Estimates for ideal, clean interfaces

## orthorhombic lanthanum yttrium oxide (001)/tetragonal magnesium silicon arsenide (001) interface
estimated r2SCAN+rVV10 results
interfacial work of separation: 1.38 J/m^2